{"formula": "triclinic AcTi₃Ge₃OF₁₉", "sg": "P1̄, triclinic", "case": "Va_O", "xc": "ML-r²SCAN with HSE06 band edges", "remark": "further charges may be stable", "trap level Et − Ev (+1/0) [eV]": 3.1}
{"formula": "1L PdS₂ in contact with Ta(110)", "xc": "ML-r²SCAN+rVV10 with HSE06 band edges", "remark": "this method failed a lab check", "ΦBn [eV]": 1.3}
{"formula": "W(110) on top of NaTaO₃(001)", "xc": "ML-r²SCAN+rVV10", "remark": "this method failed a lab check", "interface separation energy [J/m2]": 1.9}
{"formula": "orthorhombic BaMgS₂", "sg": "Pnma, orthorhombic", "case": "P_S", "xc": "ML-r²SCAN+rVV10 with HSE06 band edges", "remark": "further charges may be stable", "trap level Et − Ev (0/-1) [eV]": 1.4}
{"formula": "ScB2 on GaN(0001)", "xc": "ML-r²SCAN with HSE06 band edges", "remark": "this method failed a lab check", "ΦBn [eV]": 1.4}
{"formula": "SrZnO₂(100) on a Ca₂GeO₄(100) substrate", "xc": "ML-r²SCAN+rVV10", "remark": "this method failed a lab check", "work of separation per unit area [J/m2]": 1.6}
{"formula": "triclinic Sr₃Ge₂B₆O₁₆", "sg": "P1̄, triclinic", "xc": "ML-DFT (r2SCAN)", "high-frequency dielectric constant": 2.9}
{"formula": "hexagonal Ti₃W₂Si₃C", "sg": "P6₃/mcm, hexagonal", "xc": "ML-DFT (r2SCAN)", "G [GPa]": 132}
{"formula": "orthorhombic Mg₄GaAsS₄", "sg": "Pnma, orthorhombic", "xc": "ML-r²SCAN+rVV10", "average LTC at 300 K excluding isotope scattering, from r2SCAN Boltzmann transport calculations [W m⁻¹ K⁻¹]": 5}
{"formula": "monoclinic sodium trivanadate", "sg": "P2₁/m, monoclinic", "xc": "ML-DFT (r2SCAN)", "high-frequency dielectric constant": 4.6}
{"formula": "Rh(111) on a Cd(0001) substrate", "xc": "ML-r²SCAN+rVV10", "remark": "this method failed a lab check", "work of separation per unit area [J/m2]": 2.8}
{"formula": "orthorhombic PtGeSe", "sg": "Pca2₁, orthorhombic", "case": "Cl_Se", "xc": "ML-DD-RSH-CAM", "remark": "further charges may be stable", "trap level Et − Ev (+1/0) [eV]": 0.7}
{"formula": "PtCaGeS4", "sg": "Imma", "case": "(001) surface", "xc": "an ML model of the study of adsorption in HSE06 (starting from r²SCAN's structures)", "OH adsorption energy (HSE06) [eV]": 0.6}
{"formula": "Ir₃Ag on top of a-Al₂O₃, interfacial oxygen 2 nm⁻²", "xc": "ML-DFT (r2SCAN)", "remark": "a learned potential made the glass; this method failed a lab check", "gate electrode EWF [eV]": 5.1}
{"formula": "alpha-aluminium", "case": "dilute Ge impurity", "xc": "ML-DFT (r2SCAN)", "solution energy referenced to the solute's elemental chemical potential [eV]": 0.7}
{"formula": "monoclinic V₁₅IrB₁₆", "sg": "Pm, monoclinic", "xc": "ML-DFT (r2SCAN)", "bulk modulus B0 [GPa]": 296}